Machine-learning estimates for known or invented materials (not calculations)

crystal, theory, ideal work of separation (unrelaxed) [J m⁻²]
Os (0001)/monolayer PtTe2, ML-r2SCAN+rVV10, 1.83